Surrogate-model predictions for materials that may not exist:

Calculations on trigonal SrLa2GeSe2 (P-3m1, #164) with ML-r2SCAN+rVV10 yield a mean atomic volume of 30.1 Å³ per atom.
With ML-DFT-r2SCAN, we obtain for Sc2Pt3Si5 (Ibam) a L* value of 75.4.
With ML-r2SCAN+rVV10 shifted to the HSE06 gap, we obtain for C16H14MgN2O5 (P-1) an estimated E_onset − Eg of 0.052 eV.
Calculations on loellingite FeAs2 (for T = 300 K) with ML-DFT-r2SCAN yield a lattice thermal conductivity at a crystallite size of 100 nm of 23.6 W m-1 K-1.
With ML-r2SCAN+U, we obtain for CdAs2O4 (P21) (at 300 K) a cutoff frequency for 50% of the phonon heat transport of 32.4 cm⁻¹.
With ML-DFT-r2SCAN, we obtain for KCuAsO4 (P-1) a vibrational Helmholtz free energy at 100 K of 62.3 meV atom⁻¹.
Calculations on rhombohedral LiNdS2 (R-3m, #166) (for T = 300 K) with ML-r2SCAN+rVV10 yield a cutoff frequency for 90% of the phonon heat transport of 163 cm⁻¹.
Calculations on Ni8Si2As (C2/m) with ML-DFT-r2SCAN yield an electron spin polarisation at εF of -6 %.